Estimated by a model fitted to DFT

* Ag(001) on V-ended V3Si(111) (A15 structure): estimated r2SCAN+rVV10 (remark: this method has passed no lab check, and failed one on pairs that react) work of separation 2.66 J/m^2
* Pnnm InS(010) on Fm-3m SnTe(111): estimated r2SCAN+rVV10 work of separation 0.53 J/m^2
* Fm-3m Li2O (111)/I-42m Cu2CdSnTe4 (103) interface: estimated r2SCAN+rVV10 work of separation 0.27 J/m^2
* Cmcm LaRh(010) on Fm-3m K2SnCl6(110): estimated r2SCAN+rVV10 (remark: this method failed a lab check: work of separation) work of separation 1.33 J/m^2
* P-3m1 Nd2O2Se(0001) on R-3m KLaTe2(0001): estimated r2SCAN+rVV10 work of separation 0.21 J/m^2
* R-3m PtCoO2 (01-12)/P6/mmm BaAg5 (10-10) interface: estimated r2SCAN+rVV10 work of separation 1.88 J/m^2
* Cmcm La3TaO7(001) on F-43m GaN(110): estimated r2SCAN+rVV10 work of separation 1.57 J/m^2
* interface between Sr (001) and CaSnO3 (001): estimated r2SCAN+rVV10 (remark: this method failed a lab check: a work of adhesion's change between two substrates) work of separation 2.34 J/m^2
* P2/c LuTaO4(010) on P63/mmc BN(0001): estimated r2SCAN+rVV10 work of separation 0.34 J/m^2
* P-3m1 HfTe2 (0001)/P6_3/mmc Hf (10-10) interface: estimated r2SCAN+rVV10 work of separation 1.56 J/m^2
* R-3m PdCoO2 (0001)/Pm-3m CuAu3 (111) interface: estimated r2SCAN+rVV10 work of separation 3.84 J/m^2
* Pm-3n V3Sb (110)/Im-3m Nb (110) interface: estimated r2SCAN+rVV10 work of separation 4.66 J/m^2